# Learned estimates of DFT results (not calculations)

According to ML-r2SCAN and r2SCAN+rVV10, MgGaInTe2Se2 (P-4m2) has an εs of 9.9.
According to an ML model of a learned potential, a-Si₂₃.₇Sr₈.₉Sc₄.₄O₆₃ has a mass density of 3.00 g cm⁻³.
According to ML-r2SCAN+rVV10 with HSE06 band edges, the Re(0001)/ML MoTe2 contact (remark: this method failed a lab check) has a Schottky barrier to the conduction band of 0.60 eV.
According to ML-HSE06, the (100) surface plane of Sr2CuGe2O7 (P-421m) (from the bulk band edges) has an ionization energy of 7.47 eV.
According to ML-r²SCAN, LaRh2GaGe (P4/nmm) has a bulk elastic modulus of 136 GPa.
According to ML-r2SCAN+U, ScGaO3 (Pna21) has a bulk elastic modulus of 176 GPa.
At the ML-PBEsol level, Ba2Mg2ScZn9 (R3m) shows an estimated Eg of 0.00 eV.
According to ML-r2SCAN+rVV10 with HSE06 band edges, a P42/mnm MgF2(100)/Cmcm SnSe(010) heterostructure has a valence band discontinuity ΔEv (positive if higher in the film) of -7.00 eV.
At the ML-HSE06+SOC level, ZnTe/In0.1875Al0.8125As0.125Sb0.875 on GaSb(110) (remark: this method failed a lab check) shows a valence band discontinuity ΔEv (positive if higher in the first layer) of -0.48 eV.
According to ML-HSE06, La2CoTiO6 (C2) has a ΔEf of -3.10 eV/atom.
At the ML-r²SCAN level, Tl2Cd4Ge3Se11 (Pm) shows a shear modulus μ of 11.1 GPa.
According to ML-r2SCAN+rVV10 with HSE06 band edges, C2/m Al2O3(100) contacted by P4/mmm MnPt(001) (remark: this method failed a lab check) has a Schottky barrier to the conduction band of 1.96 eV.